Machine-learning estimates, not calculations

ML-predicted r2SCAN+rVV10 run on KF(100) [Fm3̄m] on LaAlO₃(112̄0) [R3̄c] finished: ideal work of separation = 0.53 J/m²
ML-predicted r2SCAN+rVV10 run on Pd₅B₂(100) [C2/c] on TiAl(101) [P4/mmm] finished: ideal work of separation = 3.98 J/m²
ML-predicted r2SCAN+rVV10 run on Nb₃Sn(110) [Pm3̄n] on La₂Hf₂O₇(110) [Fd3̄m] (remark: this method failed a lab check: work of separation) finished: ideal work of separation = 1.52 J/m²
ML-predicted r2SCAN+rVV10 run on Pm-3m Pd3Sn(111) on Pm-3m ScRh3(111) finished: ideal work of separation = 3.82 J/m²
ML-predicted r2SCAN+rVV10 run on ZrGe(010) [Pnma] on NbPd₃(112) [I4/mmm] finished: ideal work of separation = 3.31 J/m²
ML-predicted r2SCAN+rVV10 run on Pt₂Te₃(0001) [R3̄m] on Pd₃Sn(100) [Pm3̄m] finished: ideal work of separation = 1.86 J/m²
ML-predicted r2SCAN+rVV10 run on Mo₃Ge(111) [Pm3̄n] on SrMg₂N₂(0001) [P3̄m1] (remark: this method failed a lab check: work of separation) finished: ideal work of separation = 2.72 J/m²
ML-predicted r2SCAN+rVV10 run on MoN(112̄0) [P6₃mc] on ZrSi(001) [Cmcm] finished: ideal work of separation = 3.84 J/m²
ML-predicted r2SCAN+rVV10 run on Bi₂GeO₅(100) [Cmc2₁] on ZnS(110) [F4̄3m] finished: ideal work of separation = 0.76 J/m²
ML-predicted r2SCAN+rVV10 run on Nb₅Si₃(100) [I4/mcm] on TiSi₂(010) [Cmcm] finished: ideal work of separation = 4.63 J/m²
ML-predicted r2SCAN+rVV10 run on Au(100) [Fm3̄m] on HfSi(210) [Pnma] finished: ideal work of separation = 2.74 J/m²
ML-predicted r2SCAN+rVV10 run on MgWO₄(1̄11)/Ir(111) interface (remark: this method failed a lab check: a work of adhesion's change between two substrates) finished: ideal work of separation = 1.08 J/m²
ML-predicted r2SCAN+rVV10 run on YB₁₂(110) [Fm3̄m] on AgInTe₂(110) [I4̄2d] (remark: this method failed a lab check: work of separation) finished: ideal work of separation = 1.45 J/m²
ML-predicted r2SCAN+rVV10 run on Sr₃As₄(110) [Fdd2] on AuI(001) [P4₂/ncm] finished: ideal work of separation = 0.34 J/m²
ML-predicted r2SCAN+rVV10 run on AgGaTe₂(110) [I4̄2d] on FeSi(110) [P2₁3] finished: ideal work of separation = 1.79 J/m²
ML-predicted r2SCAN+rVV10 run on Tc(0001) [P6₃/mmc] on Ca₂Al₂O₅(010) [Ima2] (remark: this method failed a lab check: work of separation) finished: ideal work of separation = 1.73 J/m²
ML-predicted r2SCAN+rVV10 run on Sb₂Te₃(0001) [R3̄m] on AlNbO₄(001) [C2/m] finished: ideal work of separation = 0.27 J/m²
ML-predicted r2SCAN+rVV10 run on I4/mcm Ni2B(110) on Pnnm CaBr2(100) (remark: this method failed a lab check: work of separation) finished: ideal work of separation = 0.84 J/m²
ML-predicted r2SCAN+rVV10 run on Fm-3m ScSe(100) on Pm-3m FeRh(110) finished: ideal work of separation = 1.77 J/m²
ML-predicted r2SCAN+rVV10 run on NbRh₃(100) [Pm3̄m] on YH₂(111) [Fm3̄m] finished: ideal work of separation = 2.91 J/m²
ML-predicted r2SCAN+rVV10 run on Pd₄S(110) [P4̄2₁c] on VIr₃(110) [Pm3̄m] finished: ideal work of separation = 4.81 J/m²
ML-predicted r2SCAN+rVV10 run on SrVO₃(110)/CoAl(110) interface (remark: this method has passed no lab check, and failed one on pairs that react) finished: ideal work of separation = 1.4 J/m²
ML-predicted r2SCAN+rVV10 run on ThP(100) [Fm3̄m] on TiAl(101) [P4/mmm] finished: ideal work of separation = 2.18 J/m²
ML-predicted r2SCAN+rVV10 run on ErSb(100) [Fm3̄m] on Bi₂GeTe₄(0001) [R3̄m] (remark: this method failed a lab check: work of separation) finished: ideal work of separation = 0.43 J/m²